These calculated values have been blurred a little, so none is exact

cubic yttrium sesquioxide, substitutional Si impurity at the Y site complexed with a substitutional F impurity at the O site by approximate HSE -> transition level above valence band (+3/+2) 0.85 eV
germanium, substitutional Sb complexed with substitutional Al by approximate HSE -> binding energy (positive if they attract) (between neutral defects) 1.78 eV
anatase titanium(IV) oxide, oxygen divacancy by approximate HSE -> binding energy (positive if they attract) (v_O(+2) + v_O(+2) → v_O–v_O(+4)) 0 eV
zinc-blende CdTe [F-43m], As on Te's site next to As on Te's site by approximate HSE (remark: a lower state of As_Te–As_Te(-1) may be missing; a lower state of As_Te–As_Te(+1) may be missing) -> transition level above valence band (+1/-1) 0.26 eV
tetragonal tin(II) oxide [P4/nmm, No. 129], migration of the Ta interstitial, q=+2, unpaired electrons: 1 by approximate r²SCAN (remark: r2SCAN's barrier changed by +0.33 eV from the smaller supercell to the larger, so it may not be converged in the cell's size; In r2SCAN a form with the displaced host atom further from the guest, or the host further rearranged, lies up to 0.5 eV below the lowest compact form) -> migration barrier (within the (0 0 1) plane) 1.55 eV
orthorhombic hafnium(IV) oxide [Pca21, No. 29], substitutional Ti impurity at the Hf site complexed with a substitutional F impurity at the O site by approximate HSE -> transition level above valence band (+2/+1) 0.41 eV
Si3N4 [P63/m], Sn migration by the interstitial mechanism, β-phase, charge 0 by approximate HSE -> migration barrier (along [0 0 1]) 0.75 eV
bixbyite In2O3 [Ia-3], Ge on In's site next to W on In's site by approximate HSE -> binding energy (positive if they attract) (Ge_In(+1) + W_In(+3) → Ge_In–W_In(+4)) -0.89 eV
hexagonal lanthanum sesquioxide, substitutional Si impurity at the La site complexed with a substitutional Al impurity at the La site by approximate HSE -> binding energy (positive if they attract) (Al_La(+1) + Si_La(+1) → Al_La–Si_La(+2)) 0.21 eV
alpha-aluminum(III) oxide [R-3c, No. 167], substitutional Si impurity at the Al site complexed with a substitutional C impurity at the Al site by approximate HSE -> binding energy (positive if they attract) (C_Al(+1) + Si_Al(+1) → C_Al–Si_Al(+2)) 0.01 eV
monoclinic ordered Hf0.5Zr0.5O2 [Pc, No. 7], O vacancy complexed with a substitutional Al impurity at the Hf site, ordered alloy by approximate HSE -> binding energy (positive if they attract) (between neutral defects) 3.55 eV
gallium(III) antimonide, migration of the Fe interstitial, q=+1, unpaired electrons: 3 by approximate r²SCAN (remark: The search reached its limit of time before it had tried every likely hop, so a lower path is likelier than usual; The lowest form's or the saddle's largest moves, in the smaller cell and then in HSE06, add up to over 0.8 Å, so HSE06's value is less sure) -> migration barrier (in all three dimensions) 0.8 eV